At the ML-r²SCAN+rVV10 level, MgInGaO4 (I-4) (at 300 K) shows a lattice thermal conductivity κ_pure of isotopically pure material of 16 W/(m·K).